{"compound": "cubic CoCr4GaS8", "space_group": "F-43m, no. 216", "method": "ML-r2SCAN", "Debye temperature from the first moment of the phonon density of states [K]": 476}
{"compound": "monoclinic HfO6VY2", "space_group": "P21/c, no. 14", "system": "at 300 K", "method": "ML-r²SCAN+U", "heat-carrier mean free path (median) [nm]": 34.9}